| compound | space group | method | result |
|---|---|---|---|
| Bi2Sn3Te6 | C2/m | ML-r²SCAN shifted to the HSE06 gap | Abbe number 8 |
| Al2Au2Ba3O5 | I2_13 | ML-r²SCAN shifted to the HSE06 gap | onset of direct absorption at 10 per μm 2.9 eV |
| BaLaBi2 | Pnma | ML-r²SCAN | colour CIELAB (L*) 69 |
| Ca7Ta6MnO17 | P21 | ML-r²SCAN | isochoric specific heat at 298 K 0.37 J/(g K) |